Approximate values: calculated results with some random noise added.

For reference, the approximate HSE06 + spin-orbit coupling energy change on segregation from the bulk for sample 17 of the Si₀.₅Ge₀.₅/amorphous Ti₀.₅₀(Si,Ge)0.50 junction with Ge replaced by C at site 1 of the film (neighbour shell of 3 Ge and 1 Si) is 0.15 eV.
Note on Ga in a void of the film (site 3, with 2 Ge and 2 Si as neighbours) at a contact of amorphous Ti0.50(Si,Ge)0.50 on Si0.5Ge0.5, sample 11: energy change on segregation from the bulk with approximate r2SCAN (VASP, relaxed) is -0.1 eV.
This section concerns the C-for-Si substitution in layer 4 of a-Ti₀.₃₃(Si,Ge)0.67/Si₀.₅Ge₀.₅ interface sample 4 (site 1, NN: 1 Ge + 3 Si), whose energy change on segregation from the bulk in approximate r2SCAN (VASP, relaxed) is about 0.28 eV.
If you need the energy change on segregation from the bulk for substitutional C on Si site 3 (3 Co and 2 Si neighbors) in layer 1 of the a-Co₀.₅₀Si₀.₅₀/Si interface (sample 4), approximate r2SCAN (VASP, unrelaxed, k points: 2, spin: False) gives about 0.56 eV.
In the approximate HSE06 + spin-orbit coupling description of substitutional B on Si site 1 (1 Y and 3 Si neighbors) in the film of the amorphous Y₀.₃₃Si₀.₆₇/Si contact (sample 4), the energy change on segregation from the bulk is -0.41 eV.
